Predictions of a model fitted to DFT for real and hypothetical materials.

Y16Sn18Te3As8S21 in P-6m2 by ML-r2SCAN+rVV10 → interband ε2 (1 eV) 4.9
IrH3 in #11 by ML-r2SCAN+rVV10 → transverse sound speed 1.8 km/s
ScSeO4F in #15 by ML-r2SCAN + spin-orbit coupling → conduction spin splitting 0 meV
Pt2RhMn in #123 by ML-r2SCAN → reflectance (dip in reflectance) 61 %